# Learned estimates of DFT results (not calculations)

We ran ML-r2SCAN+rVV10 on Zn (0001)/AlF₃ (11−20) (remark: this method failed a lab check) and found that its W_sep is 0.22 J/m².

We ran ML-DD-RSH-CAM on Li incorporated on the Cd sublattice (Li_Cd) in ordered Cd₀.₂Zn₀.₈Te₀.₈Se₀.₂ [Imm2, orthorhombic] (remark: further charges may be stable) and found that its (0/-1) CTL above the VBM is 0.04 eV.